* Y-Co-Pt compound Y$_{12}$Co$_{6}$Pt (Im-3, no. 204), (321) face: ML-r²SCAN surface energy γ 1.19 J m-2
* Mn$_{2}$Ba$_{2}$SSe$_{2}$F$_{2}$ (Pc, no. 7), Ba vacancy migration, ion charge: 2, path: the easiest: ML-HSE06 on a learned potential's paths migration energy 1.32 eV
* Cu$_{2}$Fe$_{3}$Al$_{10}$Mn$_{6}$Ba (P-1, no. 2): ML-r²SCAN bulk modulus K 80 GPa
* Ga2NpI6 (R-3): ML-r²SCAN+rVV10 (remark: without LO-TO splitting) highest phonon wavenumber at q = 0 (without LO–TO splitting) 166 cm^-1
* strontium aluminum molybdenum oxide (Sr$_{2}$AlMoO$_{6}$) (I4/mmm, no. 139): ML-r²SCAN+U shear elastic modulus 101 GPa
* non-crystalline W$_{59}$H$_{41}$ (at.%, 1.760 g/cm3): ML-r²SCAN+rVV10 (remark: a learned potential made the glass) ΔE$_{f}$ 0.34 eV/atom
* Mg-Co-Au compound MgCoAu (Pmmm, no. 47): ML-r²SCAN bulk modulus K 106 GPa
* Na2HgSnSe4 (I-4): ML-r²SCAN+rVV10 electron effective mass 0.214 m_e
* LaNaOTe (P4/nmm, no. 129): ML-r²SCAN effective mass of a hole (m*$_{h}$) 0.77 m_e
* zirconium nitride (Zr$_{4}$N$_{5}$) (I4/m, no. 87), neutral Zr-site vacancy, Zr-rich: ML-r²SCAN energy of formation 5.55 eV
* non-crystalline Mg$_{23}$As$_{12}$Sb$_{65}$ (at.%): ML-r²SCAN+D3 (remark: a learned potential made the glass) estimated E$_{g}$ excluding tail states 1.38 eV
* Zn2CdSiO4(OH)2 (P21/c): ML-r²SCAN+U electron effective mass 0.39 m_e
* amorphous Ga32Sn26Al24Sb18 oxide: ML-r²SCAN+rVV10 (remark: a learned potential made the glass) ΔE$_{f}$ -2.10 eV/atom
* rhodium platinum zinc germanide (RhPtZn$_{4}$Ge$_{2}$) (P-6m2, no. 187): ML-r²SCAN estimated electronic band gap 0.00 eV
* non-crystalline Ge$_{13}$Sb$_{9}$Te$_{41}$Se$_{37}$ (at.%): ML-HSE06 (remark: a learned potential made the glass) estimated E$_{g}$ excluding tail states 1.58 eV
* Ga (I4/mmm, no. 139), dilute solid solution of aluminum: ML-r²SCAN ΔH$_{sol}$ (elemental solute reference) 0.26 eV